Estimates, from a fitted model

# ML-estimated volume per atom [Å³]; ML-estimated Debye temperature [K]; ML-estimated Young's modulus [GPa]; ML-estimated thermal conductivity k [W/(cm K)]; ML-estimated modulus of compression [GPa]
C4H7V2O6BS2: 11.50, 340, 34.7, 0.0246, 23
K3CrAs2O8: 15.07, 355, 64, 0.0198, 49
In0.5Al0.5FeO3 (indium aluminum iron oxide): 10.79, 562, 215, 0.077, 190
Dy3Ta2In11GeS24: 22.6, 253, 65, 0.0076, 55
DyPdSb3 (dysprosium palladium antimonide): 24.1, 215, 88, 0.085, 80
Sb2H16Rh2C4S7N2: 13.13, 238, 23.2, 0.0130, 16
cubic Cu3NbS3.13Se0.87 (space group P-43m): 20.7, 283, 65, 0.0312, 45
Cs0.99Rb0.01GeB3O7: 13.65, 413, 83, 0.0288, 49
Sr8Co3N8: 19.41, 311, 83, 0.0229, 66
Ca2BeSeO3F4: 13.16, 389, 76, 0.0168, 57
Ba2NaEuAs2H3O7: 14.86, 295, 61, 0.0151, 50
Li5SnP3: 17.26, 445, 81, 0.0387, 40
Gd2Zn6Si3 (gadolinium zinc silicide): 17.68, 359, 141, 0.058, 80
triclinic Pt13Sn8P3 (platinum tin phosphide) (space group P-1): 17.64, 197, 115, 0.138, 160
LuBi2S4Cl: 23.7, 211, 62, 0.0071, 50
Na4LiMg3Al2F17: 11.44, 492, 82, 0.0264, 64
Nb4O3I2: 19.04, 239, 95, 0.0284, 66
SbVO5: 13.83, 404, 100, 0.068, 53
RbAuF3 (rubidium gold fluoride): 18.30, 175, 32.6, 0.0188, 35
La2CuGeO6: 12.30, 406, 162, 0.0308, 140
SbSeI2F6: 22.5, 141, 17.2, 0.0099, 13
As2Bi4Ba4S13: 27.6, 200, 43.7, 0.0055, 32
hexagonal Ti5.061Ge2.327Si0.15Al0.462 (space group P63/mcm): 16.20, 458, 204, 0.064, 130
Sr0.475Zr0.85Ti0.15Pb0.525O3: 13.89, 421, 173, 0.0133, 130
Cu1.7Nd0.3CoO4 (copper neodymium cobalt oxide): 9.95, 464, 172, 0.0408, 170
BSnS3: 20.7, 241, 39.1, 0.0161, 29
SrTa2As2O11: 14.53, 369, 110, 0.0250, 65
BaHfMgZrO6: 12.82, 519, 249, 0.0369, 160
monoclinic NaZn(SeO4)F (space group C2/c): 12.54, 370, 76, 0.0199, 58
Nd2GeB2Se8: 23.5, 232, 58, 0.0097, 46
Tm2Co(SO4)2(TiO3)2: 12.11, 431, 118, 0.0192, 90
GdNiSb: 21.4, 299, 126, 0.0254, 90